Machine-learning estimates, not calculations

[ML-r²SCAN+rVV10] HoMg (110) on top of CoB (210): ideal work of separation = 3.33 J/m^2
[ML-r²SCAN+rVV10] Hf5Te4 (110) on top of Mg2SiO4 (100) (remark: this method failed a lab check: work of separation): ideal work of separation = 0.66 J/m^2